Surrogate-model predictions

When a defect pair of K at an interstitial site and C replacing O in magnesium monoxide is calculated with ML-estimated HSE06 (remark: shallow levels aren't counted), the transition level above valence band (+7/+5) is 0.49 eV.

When a defect pair of Y replacing La and Sc replacing La in hexagonal lanthanum sesquioxide is calculated with estimated HSE06 (remark: shallow levels aren't counted), the transition level below conduction band (0/-1) is 0.27 eV.

We ran ML-HSE06 on a defect pair of Y replacing Ga and P replacing N in gallium mononitride (remark: shallow levels aren't counted) and found that its transition level above valence band (+1/0) is 0.42 eV.

When a defect pair of Lu replacing Al and B replacing Al in aluminium nitride is calculated with surrogate HSE06, the binding energy (positive if they attract) (Fermi level at the valence band's top) is 0.57 eV.

When interstitial F (Fᵢ) diffusion in titanium disilicide in Fddd, #70 (C54) is calculated with estimated r²SCAN, the migration barrier is 0.83 eV.

When interstitial Fe (Feᵢ) diffusion in beryllium monoxide in P6₃mc, #186 (wurtzite, doubly positive) is calculated with surrogate r²SCAN, the migration barrier is 1.43 eV.

We ran ML-r²SCAN on W migration by the interstitial mechanism in Al2O3 in C2/m (θ-phase, charge +6) and found that its migration barrier is 2.87 eV.

We ran ML-HSE06 on a defect pair of Se replacing O and S replacing O in alpha-quartz germanium(IV) oxide (remark: shallow levels aren't counted) and found that its transition level above valence band (+3/+2) is 0.31 eV.